# ML estimates for real and hypothetical materials (not first-principles results)

## InPS3 [C2/m, #12]
ML-GW (G₀W₀@r2SCAN) results
estimated band gap: 2.03 eV

## Fr4PbO5 [C2]
ML-HSE06 results
estimated band gap: 2.49 eV

## Np2La3Na2Ge2O17 [C2/c, #15]
ML-HSE06 results
estimated band gap: 2.85 eV

## GaLiGeSe4 [I-4, #82]
ML-HSE06 results
estimated band gap: 2.84 eV

## Ga8Cd5Hf8La6O42 [R-3m, #166]
ML-HSE06 results
estimated band gap: 4.52 eV

## Ba5In3AgP2Pd4 [Amm2]
ML-HSE06 results
estimated band gap: 0.00 eV

## Li2CdMg2GeTe2 [R-3m]
ML-HSE06 results
estimated band gap: 0.93 eV

## Fe2Cr3P2O15 [Pbcn, #60]
ML-HSE06 results
estimated band gap: 2.12 eV

## LaAgCoSi [F-43m, #216]
ML-HSE06 results
estimated band gap: 0.00 eV

## AgInGa4Te8 [C2]
ML-HSE06 results
estimated band gap: 1.10 eV

## NbCsTe2 [R3m, #160]
ML-DD-RSH-CAM with spin-orbit coupling results
estimated band gap: 1.00 eV

## ZnNiGe [Pnma, #62]
ML-HSE06 results
estimated band gap: 0.00 eV